{"formula": "orthorhombic Sr5AlGeSbO9", "sg": "#44", "case": "at 300 kelvin", "xc": "ML-r²SCAN", "isotopically pure lattice thermal conductivity [W/(m K)]": 1.99}
{"formula": "monoclinic LaSc2Al(BO3)4", "sg": "#4", "case": "at 300 kelvin", "xc": "ML-r²SCAN", "isotopically pure lattice thermal conductivity [W/(m K)]": 4.1}
{"formula": "monoclinic Li4RhSbO6", "sg": "#5", "case": "at 300 kelvin", "xc": "ML-r²SCAN", "isotopically pure lattice thermal conductivity [W/(m K)]": 4.2}
{"formula": "orthorhombic Sc2HfO5", "sg": "#62", "case": "at 300 kelvin", "xc": "ML-r²SCAN", "isotopically pure lattice thermal conductivity [W/(m K)]": 2.39}
{"formula": "trigonal Ba3Se2S", "sg": "#164", "case": "at 300 kelvin", "xc": "ML-r2SCAN+rVV10", "isotopically pure lattice thermal conductivity [W/(m K)]": 5.5}
{"formula": "rhombohedral Ca3MgSnTe5", "sg": "#160", "case": "at 300 kelvin", "xc": "ML-r²SCAN", "isotopically pure lattice thermal conductivity [W/(m K)]": 1.61}
{"formula": "monoclinic Li3SiTe3", "sg": "#12", "case": "at 300 kelvin", "xc": "ML-r2SCAN+rVV10", "isotopically pure lattice thermal conductivity [W/(m K)]": 1.01}
{"formula": "monoclinic CuNbO3", "sg": "#12", "xc": "ML-r²SCAN", "mean lattice thermal conductivity with one isotope of each element at 300 K by the Boltzmann equation in r2SCAN [W/(m K)]": 2.23}
{"formula": "AlVInPO8", "sg": "P3", "case": "temperature: 300", "xc": "ML-r²SCAN", "mean lattice thermal conductivity with one isotope of each element at 300 K by the Boltzmann equation in r2SCAN [W/(m K)]": 4.3}
{"formula": "monoclinic Ba2SiOF6", "sg": "#9", "case": "at 300 kelvin", "xc": "ML-r²SCAN", "isotopically pure lattice thermal conductivity [W/(m K)]": 1.35}
{"formula": "monoclinic LaGdTi2O7", "sg": "#4", "xc": "ML-r²SCAN", "mean lattice thermal conductivity with one isotope of each element at 300 K by the Boltzmann equation in r2SCAN [W/(m K)]": 2.17}
{"formula": "hexagonal Al4Y9Nb3S24", "sg": "#189", "case": "temperature: 300", "xc": "ML-r²SCAN", "mean lattice thermal conductivity with one isotope of each element at 300 K by the Boltzmann equation in r2SCAN [W/(m K)]": 2.37}
{"formula": "monoclinic Nd7VAg3Sb7O25", "sg": "#8", "case": "at 300 kelvin", "xc": "ML-r²SCAN", "isotopically pure lattice thermal conductivity [W/(m K)]": 1.30}
{"formula": "triclinic PdTeBrCl", "sg": "#2", "xc": "ML-r2SCAN+rVV10", "mean lattice thermal conductivity with one isotope of each element at 300 K by the Boltzmann equation in r2SCAN [W/(m K)]": 2.10}
{"formula": "monoclinic GaSiCN", "sg": "#7", "case": "temperature: 300", "xc": "ML-r²SCAN", "mean lattice thermal conductivity with one isotope of each element at 300 K by the Boltzmann equation in r2SCAN [W/(m K)]": 152}
{"formula": "monoclinic Mg3SbMoW2N9", "sg": "#4", "case": "at 300 kelvin", "xc": "ML-r²SCAN", "isotopically pure lattice thermal conductivity [W/(m K)]": 10.8}
{"formula": "tetragonal KGaTe2", "sg": "#140", "xc": "ML-r²SCAN", "mean lattice thermal conductivity with one isotope of each element at 300 K by the Boltzmann equation in r2SCAN [W/(m K)]": 1.77}
{"formula": "triclinic Ac3Y3Ga2Fe2S14", "sg": "#2", "case": "at 300 kelvin", "xc": "ML-r²SCAN", "isotopically pure lattice thermal conductivity [W/(m K)]": 1.01}
{"formula": "trigonal Sn3W4S11", "sg": "#147", "case": "temperature: 300", "xc": "ML-r2SCAN+rVV10", "mean lattice thermal conductivity with one isotope of each element at 300 K by the Boltzmann equation in r2SCAN [W/(m K)]": 6.8}
{"formula": "orthorhombic Hg2CdS3", "sg": "#44", "case": "temperature: 300", "xc": "ML-r2SCAN+rVV10", "mean lattice thermal conductivity with one isotope of each element at 300 K by the Boltzmann equation in r2SCAN [W/(m K)]": 0.69}
{"formula": "K2LiLuSb2", "sg": "Ibam", "case": "at 300 K", "xc": "ML-r2SCAN+rVV10", "isotopically pure lattice thermal conductivity [W/(m K)]": 1.76}
{"formula": "monoclinic BiGeSbO5", "sg": "#9", "case": "at 300 kelvin", "xc": "ML-r2SCAN+rVV10", "isotopically pure lattice thermal conductivity [W/(m K)]": 1.79}
{"formula": "rhombohedral ZrSc4TiMn2Se12", "sg": "#148", "case": "at 300 kelvin", "xc": "ML-r²SCAN", "isotopically pure lattice thermal conductivity [W/(m K)]": 1.54}
{"formula": "monoclinic AlPSe2S2", "sg": "#12", "case": "at 300 kelvin", "xc": "ML-r2SCAN+rVV10", "isotopically pure lattice thermal conductivity [W/(m K)]": 4.1}
{"formula": "rhombohedral MgHgTeSe", "sg": "#160", "xc": "ML-r2SCAN+rVV10", "mean lattice thermal conductivity with one isotope of each element at 300 K by the Boltzmann equation in r2SCAN [W/(m K)]": 1.56}
{"formula": "orthorhombic Cu2SiS3", "sg": "#36", "case": "at 300 kelvin", "xc": "ML-r²SCAN", "isotopically pure lattice thermal conductivity [W/(m K)]": 5.9}
{"formula": "orthorhombic HfSi7O16", "sg": "#65", "xc": "ML-r²SCAN", "mean lattice thermal conductivity with one isotope of each element at 300 K by the Boltzmann equation in r2SCAN [W/(m K)]": 31.1}
{"formula": "HgTeO4", "sg": "P2/c", "case": "at 300 K", "xc": "ML-r²SCAN", "isotopically pure lattice thermal conductivity [W/(m K)]": 5.9}
{"formula": "cubic NaDyF4", "sg": "#205", "case": "at 300 kelvin", "xc": "ML-r²SCAN", "isotopically pure lattice thermal conductivity [W/(m K)]": 2.24}
{"formula": "trigonal Zn2AlPSe2", "sg": "#156", "case": "temperature: 300", "xc": "ML-r2SCAN+rVV10", "mean lattice thermal conductivity with one isotope of each element at 300 K by the Boltzmann equation in r2SCAN [W/(m K)]": 20.2}
{"formula": "tetragonal BaSn2P2", "sg": "#105", "case": "at 300 kelvin", "xc": "ML-r²SCAN", "isotopically pure lattice thermal conductivity [W/(m K)]": 1.51}
{"formula": "hexagonal NaI (sodium iodide)", "sg": "#186", "case": "at 300 kelvin", "xc": "ML-r2SCAN+rVV10", "isotopically pure lattice thermal conductivity [W/(m K)]": 1.24}